Estimated by a model fitted to DFT

Formula; Functional; Remark; Work of separation [J/m²]
In(101)/SrHBr(001) junction; ML-r2SCAN+rVV10; this method failed a lab check: work of separation; 0.24
OsP2(001)/Mg4Nb2O9(0001) junction; ML-r2SCAN+rVV10; -; 0.91
YOF(01-12)/Xe(111) junction; ML-r2SCAN+rVV10; -; 0.19
CuGaO2(11-20)/Ba4Ta2O9(10-12) junction; ML-r2SCAN+rVV10; -; 1.13
HgPo(110)/GaSb(110) junction; ML-r2SCAN+rVV10; this method failed a lab check: work of separation; 1.02
NbP(103)/Cu(100) junction; ML-r2SCAN+rVV10; -; 2.87
MnPt(110)/ZrN(100) junction; ML-r2SCAN+rVV10; -; 2.34
Os(0001)/TlSbTe2(10-14) junction; ML-r2SCAN+rVV10; this method failed a lab check: work of separation; 2.22
NbB(010)/body-centered cubic W(110) junction; ML-r2SCAN+rVV10; -; 5.12
WC(10-11)/NbB2(0001) junction; ML-r2SCAN+rVV10; -; 5.61
TiIr3(110)/TaN(10-11) (P-62m) junction; ML-r2SCAN+rVV10; -; 4
Cu(110)/HfB12(100) junction; ML-r2SCAN+rVV10; -; 3.34